interface of GaAs0.75Sb0.25 with Al0.875Ga0.125As, pseudomorphic on GaAs(001) by ML-HSE06 + SOC (remark: this method failed a lab check) -> VBO (first layer relative to the second layer) 0.91 eV
Cr2O4Sr(100) surface (Fd-3m) by ML-RPBE -> OH adsorption energy (RPBE) -0.47 eV